Within ML-r2SCAN, Ni2P on InGaP2(110) is found to have an interface energy of 0.87 J/m².
amorphous Sb88Sc12 oxynitride with 40% N was studied in ML-r2SCAN (remark: a learned potential made the glass), where its energy of formation per atom equals -1.21 eV atom⁻¹.
Within ML-r2SCAN+rVV10, Ia-3 Ho2O3(110) on P63/mmc LiNbO2(0001) (remark: this method failed a lab check) is found to have a work of separation per unit area of 1.74 J/m².
ML GaTe in contact with AuAl2 (111) was studied in ML-r2SCAN+rVV10 with HSE06 band edges (remark: this method failed a lab check), where its Schottky barrier to the conduction band equals 0.56 eV.
K2PtSe2 [No. 107] was studied in ML-r2SCAN and r2SCAN+rVV10, where its high-frequency relative permittivity equals 5.56.
Zr on Sn's site in K2SnTe5 [I4/mcm] (in the growth that favours it most) was studied in ML-r2SCAN+rVV10 with HSE06 band edges (remark: further charges may be stable), where its midgap formation energy equals 0.67 eV.
Within ML-r2SCAN, BaY2FeSe5 [I4/mcm] is found to have an effective mass of a hole (m*_h) of 2.10 mₑ.
the (100) Ca4Ge3O10 surface [No. 61] (from the bulk band edges) was studied in ML-r2SCAN, where its VBM depth below vacuum equals 6.67 eV.